Estimates from a network trained on simulations for known or invented materials

ML-DFT (r2SCAN) run on Mn (manganese) (Im-3m), dilute limit of Sr doping finished: solution energy referenced to the solute's elemental chemical potential = 3.5 eV